| Crystal | Space group | System | Functional | Result |
|---|---|---|---|---|
| Ba₄Nb₃Zn₄Ge₂C₄ | Amm2, no. 38 | - | ML-r2SCAN | compression modulus 65 GPa |
| Nb₃Ti₂ | I4/mmm, no. 139 | - | ML-PBEsol | intrinsic resistivity at 300 K 55 μΩ·cm |
| Na₇MgTaCd₃O₁₀ | R3, no. 146 | neutral oxygen vacancy (V_O), O-rich chemical potentials | ML-r2SCAN | ΔEf 3.87 eV |
| NdLuSc₂O₆ | Pmc2₁, no. 26 | - | ML-PBEsol | shear modulus 81 GPa |